ML-r²SCAN predicts that barium magnesium orthosilicate(100) surface (Pnma) (from the bulk band edges) has an IP of 4.53 eV.
ML-HSE gives Ag2BaO2(20-1) surface (C2/m) (from the bulk band edges) an IP of 4.68 eV.
ML-HSE gives HfS4Sr2(001) surface (I4/mmm) (from the bulk band edges) an IP of 5.18 eV.
ML-HSE gives Li2S6SnTi2(010) surface (C2/m) (from the bulk band edges) an IP of 5.40 eV.
ML-HSE predicts that the (102) surface of LaAsO4 (P21/c) (from the bulk band edges) has an IP of 8.57 eV.
ML-HSE gives barium orthothiosilicate(210) surface (P21/m) (from the bulk band edges) an IP of 5.36 eV.
ML-HSE predicts that CuHgInTe3(010) surface (C222) (from the bulk band edges) has an IP of 5.06 eV.
ML-HSE gives the (112) surface of Sr27Hf4BeVO38 (P-4m2) (from the bulk band edges) an IP of 3.48 eV.
ML-HSE gives Cl2Mo3O9Rb4S3(001) surface (P21) (from the bulk band edges) an IP of 5.43 eV.
ML-r2SCAN+rVV10 predicts that the (101) surface of Cs7Bi2Pb9Au3 (I-4) (from the bulk band edges) has an IP of 2.82 eV.
ML-HSE gives Bi2La4O3S6(110) surface (Iba2) (from the bulk band edges) an IP of 5.53 eV.
ML-HSE gives the (010) surface of KBSe2 (P-1) (from the bulk band edges) an IP of 4.96 eV.
ML-r2SCAN+rVV10 gives Au2GaN3(101) surface (Pnma) (from the bulk band edges) an IP of 5.43 eV.
ML-r²SCAN gives Ca4O7(110) surface (P-1) (from the bulk band edges) an IP of 4.65 eV.
ML-HSE gives CaNi4O5(111) surface (P1) (from the bulk band edges) an IP of 4.99 eV.
ML-r2SCAN+rVV10 gives RbBC6H3F5(100) surface (P21) (from the bulk band edges) an IP of 5.86 eV.
ML-r2SCAN+rVV10 gives As9Ga10In3P4(011) surface (P-1) (from the bulk band edges) an IP of 5.06 eV.
ML-r²SCAN gives O11Sr2Te2V2(101) surface (P4/nbm) (from the bulk band edges) an IP of 6.63 eV.
ML-r²SCAN gives Ca4Mn2Mo3O16(110) surface (I41/amd) (from the bulk band edges) an IP of 5.59 eV.
ML-HSE gives nickel(IV) oxide(0001) surface (P-3m1) (from the bulk band edges) an IP of 9.50 eV.
ML-HSE gives the (131) surface of Sr5BaTe6 (C2/m) (from the bulk band edges) an IP of 4.83 eV.
ML-r²SCAN gives the (001) surface of La2O2Te (I4/mmm) (from the bulk band edges) an IP of 6.14 eV.
ML-r2SCAN+rVV10 gives GeLa3NaTe3(100) surface (I4132) (from the bulk band edges) an IP of 4.10 eV.
ML-r2SCAN+rVV10 gives BiCaIMg(11-20) surface (P3m1) (from the bulk band edges) an IP of 4.49 eV.